Machine-learning estimates for real and hypothetical materials (not first-principles results)

compound; space group; system; functional; ionization potential [eV]
(0001)-oriented trigonal SrCa2Bi2 surface; P-3m1; from the bulk band edges; ML-HSE06; 3.19
K2CdBr4; Pmn21; (101) surface, from the bulk band edges; ML-HSE06; 7.01